Surrogate-model predictions

ML-predicted r2SCAN+rVV10 run on Pm-3m ErMg(110) on P-4m2 Si3Ge(112) [diamond structure (110)] (remark: this method failed a lab check: work of separation) finished: W_sep = 3.03 J m-2
ML-predicted r2SCAN+rVV10 run on Ni3C (01-12)/Mo5Ge3 (110) stack finished: W_sep = 4.17 J m-2
ML-predicted r2SCAN+rVV10 run on CoSi2 (110)/Ag2BaS2 (0001) stack (remark: this method failed a lab check: work of separation) finished: W_sep = 1.16 J m-2
ML-predicted r2SCAN+rVV10 run on YNi2 (100)/K2PtS2 (001) stack (remark: this method failed a lab check: work of separation) finished: W_sep = 1.28 J m-2
ML-predicted r2SCAN+rVV10 run on Pd4S (100)/CuRhO2 (10-14) stack (remark: this method failed a lab check: work of separation) finished: W_sep = 2.07 J m-2
ML-predicted r2SCAN+rVV10 run on Mo (111)/V8N (100) stack finished: W_sep = 5.13 J m-2
ML-predicted r2SCAN+rVV10 run on I4/mmm In(001) on Fm-3m GeTe(110) (remark: this method failed a lab check: work of separation) finished: W_sep = 0.66 J m-2
ML-predicted r2SCAN+rVV10 run on MgB2 (10-10)/rhombohedral Al2O3 (0001) stack (remark: this method failed a lab check: work of separation) finished: W_sep = 1.66 J m-2
ML-predicted r2SCAN+rVV10 run on AcH2 (110)/KNdS2 (10-14) stack (remark: this method failed a lab check: work of separation) finished: W_sep = 0.92 J m-2
ML-predicted r2SCAN+rVV10 run on FeAl3Si2 (001)/PbS (100) stack (remark: this method failed a lab check: work of separation) finished: W_sep = 1.44 J m-2
ML-predicted r2SCAN+rVV10 run on Pr2O2Te (103)/BaZnOS (010) stack finished: W_sep = 0.69 J m-2
ML-predicted r2SCAN+rVV10 run on Sn (100) bonded to ZnF2 (110) (remark: this method failed a lab check: a work of adhesion's change between two substrates) finished: W_sep = 0.43 J m-2